Estimates for ideal, clean interfaces

Task: estimate the ML-estimated r²SCAN+rVV10 result for the bcc Nb(110)/orthorhombic ZrTe5(010) interface.
Answer: work of interfacial separation 1.72 J m-2

Task: estimate the ML-estimated r²SCAN+rVV10 result for the trigonal ZrSe2(0001)/rhombohedral Ba3W2O9(01-12) interface.
Answer: work of interfacial separation 0.27 J m-2

Task: estimate the ML-estimated r²SCAN+rVV10 result for the hexagonal C(0001)/bcc Ta(110) interface.
Answer: work of interfacial separation 1.34 J m-2

Q: What does ML-estimated r²SCAN+rVV10 give for the antifluorite Na2O(111)/trigonal Te(10-10) interface?
A: The work of interfacial separation is 0.29 J m-2.

Q: What does ML-estimated r²SCAN+rVV10 give for the cubic Sr3SnO(100)/cubic FeNi3(100) interface?
A: The work of interfacial separation is 2.55 J m-2.

Task: estimate the ML-estimated r²SCAN+rVV10 result for the L12 VIr3(111)/rhombohedral La4Ti3O12(01-12) interface (remark: this method failed a lab check: work of separation).
Answer: work of interfacial separation 1.81 J m-2

Task: estimate the ML-estimated r²SCAN+rVV10 result for the C40 NbGe2(0001)/bcc K(111) interface.
Answer: work of interfacial separation 0.89 J m-2

Q: What does ML-estimated r²SCAN+rVV10 give for P41212 TeO2(101) on Fmmm Rb2P3(001)?
A: The work of interfacial separation is 0.59 J m-2.

Q: What does ML-estimated r²SCAN+rVV10 give for P63/mmc Ru(10-11) on I41/amd Sn(110)?
A: The work of interfacial separation is 3.22 J m-2.

Q: What does ML-estimated r²SCAN+rVV10 give for the cubic Ir(110)/cubic ScPt3(100) interface?
A: The work of interfacial separation is 4.69 J m-2.

Q: What does ML-estimated r²SCAN+rVV10 give for the hexagonal Re(0001)/cubic BP(111)B interface (remark: this method failed a lab check: work of separation)?
A: The work of interfacial separation is 3.31 J m-2.

Task: estimate the ML-estimated r²SCAN+rVV10 result for the hexagonal Co(10-11)/rhombohedral CdCl2(0001) interface (remark: this method failed a lab check: work of separation).
Answer: work of interfacial separation 0.24 J m-2

Q: What does ML-estimated r²SCAN+rVV10 give for the cubic MgAu(110)/tetragonal Ta2B(101) interface?
A: The work of interfacial separation is 2.88 J m-2.

Q: What does ML-estimated r²SCAN+rVV10 give for the β-BaCu4S3(010)/cubic BaO(100) interface?
A: The work of interfacial separation is 0.75 J m-2.

Task: estimate the ML-estimated r²SCAN+rVV10 result for the β′-TaRu(101)/cubic SiGe(110) interface (remark: this method failed a lab check: work of separation).
Answer: work of interfacial separation 3.71 J m-2

Q: What does ML-estimated r²SCAN+rVV10 give for the cubic ZrRu(100)/hcp Lu(10-11) interface?
A: The work of interfacial separation is 5.17 J m-2.

Q: What does ML-estimated r²SCAN+rVV10 give for the cubic Nb3Pt(111)/hexagonal PtSb(10-11) interface?
A: The work of interfacial separation is 3.83 J m-2.

Task: estimate the ML-estimated r²SCAN+rVV10 result for the Al(111)/BaO(001) interface (remark: this method failed a lab check: a work of adhesion's change between two substrates).
Answer: work of separation (WoS) 1.06 J m-2

Task: estimate the ML-estimated r²SCAN+rVV10 result for the fcc Pb(111)/hexagonal Ru2B3(10-12) interface.
Answer: work of interfacial separation 2.26 J m-2

Q: What does ML-estimated r²SCAN+rVV10 give for the tetragonal MoO2(101)/tetragonal RbAgO(101) interface (remark: this method failed a lab check: work of separation)?
A: The work of interfacial separation is 0.54 J m-2.

Q: What does ML-estimated r²SCAN+rVV10 give for the Al3Sc(111)/corundum-type Al2O3(0001) interface (remark: this method failed a lab check: a work of adhesion's change between two substrates)?
A: The work of separation (WoS) is 1.15 J m-2.

Task: estimate the ML-estimated r²SCAN+rVV10 result for the TiSi2(010) (Fddd)/CsCl-type NdCd(111) interface.
Answer: work of interfacial separation 2.54 J m-2

Q: What does ML-estimated r²SCAN+rVV10 give for Cmcm TaB(010) on I4/m Ti4O5(101)?
A: The work of interfacial separation is 4.43 J m-2.

Task: estimate the ML-estimated r²SCAN+rVV10 result for Fm-3m YSe(100) on P-3m1 PtTe2(0001).
Answer: work of interfacial separation 0.97 J m-2

Q: What does ML-estimated r²SCAN+rVV10 give for P63/mmc Ru(10-10) on Pnna SnWO4(010) (remark: this method failed a lab check: work of separation)?
A: The work of interfacial separation is 1.33 J m-2.

Q: What does ML-estimated r²SCAN+rVV10 give for Fm-3m Cu(100) on Cmcm HfTe5(021)?
A: The work of interfacial separation is 1.33 J m-2.

Task: estimate the ML-estimated r²SCAN+rVV10 result for the tetragonal BaNb4O6(001)/orthorhombic Pd3B(110) interface.
Answer: work of interfacial separation 1.55 J m-2

Task: estimate the ML-estimated r²SCAN+rVV10 result for the β-W(100)/ferroelectric orthorhombic ZrO2(100) interface (remark: this method failed a lab check: work of separation).
Answer: work of interfacial separation 2.9 J m-2

Task: estimate the ML-estimated r²SCAN+rVV10 result for the tetragonal ZrSiS(001)/Heusler Co2FeSi(111) interface.
Answer: work of interfacial separation 1.94 J m-2

Task: estimate the ML-estimated r²SCAN+rVV10 result for the tetragonal Hf5Te4(100)/rhombohedral CaCN2(01-12) interface (remark: this method failed a lab check: work of separation).
Answer: work of interfacial separation 0.74 J m-2

Task: estimate the ML-estimated r²SCAN+rVV10 result for the tetragonal CuGaS2(110)/cubic Rb2PbCl6(110) interface.
Answer: work of interfacial separation 0.38 J m-2

Q: What does ML-estimated r²SCAN+rVV10 give for Pm-3m Ni3Si(110) on F-43m TiNiSn(110) (remark: this method failed a lab check: work of separation)?
A: The work of interfacial separation is 4.26 J m-2.